Crystal & Symmetry & Method & Electron effective mass m* [mₑ] \\
\hline
orthorhombic Fr₄AtBr₃ & Cmmm, No. 65 & ML-r2SCAN+rVV10 & 0.3 \\
monoclinic NaNbOBr₄ & C2, No. 5 & ML-r2SCAN+rVV10 & 2.1 \\
CuBe4CoO6 & C2/c & ML-r2SCAN+U & 3 \\
monoclinic ScGaTe₃ & P2₁/m, No. 11 & ML-r2SCAN+rVV10 & 0.5 \\
monoclinic C₂₄H₄₄N₂O₄ & Cc, No. 9 & ML-r2SCAN+rVV10 & 10 \\
orthorhombic Rb₂GaB₅O₁₀·4H₂O & C222₁, No. 20 & ML-r²SCAN & 0.6 \\
monoclinic C₁₃H₁₀CuN₂Te₄ & P2₁, No. 4 & ML-r2SCAN+rVV10 & 8 \\
trigonal DyAlTeS₆ & P3̄1c, No. 163 & ML-r2SCAN+U & 0.7 \\
monoclinic BaLiMnCr₃F₁₄ & P2₁/c, No. 14 & ML-r2SCAN+U & 15 \\
Ni4SnGeO8 & Immm & ML-r2SCAN+U & 0.3 \\
MgIn2GeN4 & I-42m & ML-r²SCAN & 0.15 \\
RbPu2Cl7 & Cmmm & ML-r2SCAN+rVV10 & 14 \\